Machine-learning estimates, not calculations

compound; theory; ideal work of separation [J/m^2]
YGa2(10-11) [P6/mmm]/Ba2Nb5O9(001) [P4/mmm] junction; ML-r2SCAN+rVV10; 1.4